Machine-learning estimates, not calculations

[ML-HSE06] wurtzite AlN, P on Al's site next to interstitial C: binding energy in the neutral charge state = 4.38 eV
[ML-estimated HSE06] bixbyite In2O3, Se at a site normally held by O next to the Zn_In substitutional defect: stabilization energy of the pair in Se_O(0) + Zn_In(-1) → Se_O–Zn_In(-1) = 0.64 eV
[ML-estimated HSE06] zinc-blende GaAs (F-43m), complex of selenium substituting for arsenic and tantalum substituting for gallium: neutral complex dissociation energy = 0.33 eV
[estimated HSE06] 4H-SiC, Mo in place of one C atom paired with Sc in place of one Si atom: binding energy (positive if they attract) (Fermi level at the valence band's top) = 1.24 eV
[ML-estimated HSE06] A-La2O3, C on O's site next to F on O's site: binding energy (positive if they attract) (C_O(0) + F_O(+1) → C_O–F_O(+1)) = 0.1 eV
[ML-estimated HSE06] molybdenite (MoS2) (P63/mmc), Al_Mo-P_S complex: binding energy (positive if they attract) (Fermi level at the valence band's top) = 0.5 eV
[estimated HSE06] anatase TiO2, oxygen interstitial beside scandium in place of one titanium atom: pair binding energy (Sc_Ti(0) + O_i(+2) → Sc_Ti–O_i(+2)) = 0.47 eV
[ML-predicted HSE06] α-quartz SiO2, first-neighbour pair formed by P on the O sublattice and substitutional F on the O site: binding energy for F_O(+1) + P_O(-1) → F_O–P_O(0) = 3.04 eV
[ML-HSE06] theta-Al2O3 (C2/m), Sn on Al's site next to interstitial Na: binding energy (positive if they attract) (Sn_Al(-1) + Na_i(+1) → Sn_Al–Na_i(0)) = 0.96 eV
[ML-estimated HSE06] Hf0.5Zr0.5O2 in hafnia's polar orthorhombic form, with Hf and Zr in alternate (001) planes, nearest-neighbor pair of nitrogen replacing an oxygen atom and carbon at a hafnium site: association energy for C_Hf(-4) + N_O(-1) → C_Hf–N_O(-5) = -0.14 eV
[surrogate HSE06] wurtzite ZnO, nearest-neighbor pair of yttrium replacing a zinc atom and hafnium replacing a zinc atom: binding energy in the neutral charge state = -0.54 eV
[ML-HSE06] silicon, interstitial Fe next to a single Co interstitial: complex binding energy for total charge +2 = -0.18 eV
[surrogate HSE06] crystalline InGaZnO4, with Ga and Zn ordered in rows, first-neighbour pair formed by a vacant Zn site and one B atom in place of a host In atom: binding energy (attraction positive) for B_In(+1) + v_Zn(+1) → B_In–v_Zn(+2) = 0.56 eV
[estimated HSE06] zinc-blende GaSb, substitutional Zr on the Ga site and O occupying one Sb site on neighbouring sites: energy released by the reaction O_Sb(-1) + Zr_Ga(+1) → O_Sb–Zr_Ga(0) = 1.06 eV
[ML-estimated HSE06] In0.5Ga0.5As, with In and Ga in alternate (001) planes (the real alloy is mostly random), extra, interstitial chlorine atom beside a tungsten atom occupying an indium site: binding energy (positive if they attract) (W_In(+1) + Cl_i(+1) → W_In–Cl_i(+2)) = 0.75 eV
[ML-estimated HSE06] monoclinic HfO2 (P21/c), B on Hf's site next to Ti on Hf's site: defect-pair binding energy for B_Hf(+2) + Ti_Hf(0) → B_Hf–Ti_Hf(+2) = 0.44 eV